Rough figures, taken from calculations and perturbed at random

1. wurtzite AlN, +2 state of C_N bound to a nearest-neighbour N vacancy: approximate r2SCAN long-range migration barrier (within the (0 0 1) plane) 3.3 eV
2. Ga2O3 in C2/m, In interstitial, q = +3, β-phase: approximate HSE06 (remark: In r2SCAN a form with the displaced host atom further from the guest, or the host further rearranged, lies up to 0.2 eV below the lowest compact form) migration barrier (along [0 1 0]) 0.99 eV
3. polar orthorhombic HfO2, fluorine substituting for oxygen paired with silicon substituting for hafnium: approximate HSE06 (remark: some electrons of F_O–Si_Hf(-3) may be the host's own) fixed-charge binding energy for F_O(-1) + Si_Hf(-2) → F_O–Si_Hf(-3) 0.86 eV
4. HfZrO4 in Pc, first-neighbour pair formed by C at a site normally held by O and a vacant O site, an ordered alloy: approximate HSE06 (remark: the host may rearrange around C_O–v_O(+8); C_O–v_O(+8) may not be converged; the host may rearrange around C_O–v_O(+6); C_O–v_O(+6) may not be converged) transition level above valence band (+8/+6) 2.2 eV
5. wurtzite GaN, C substituting for Ga paired with Li at a Ga site: approximate HSE06 (remark: the host may rearrange around C_Ga–Li_Ga(+2)) energy of the +2/+1 transition above the valence band top 0.66 eV
6. α-Al2O3, N_O-V_O complex: approximate HSE06 binding energy of the neutral pair 1.87 eV
7. β-Si3N4, vacancy of N next to a vacancy of Si: approximate HSE06 (remark: v_Si can rearrange into a lower defect) neutral-state association energy 5.63 eV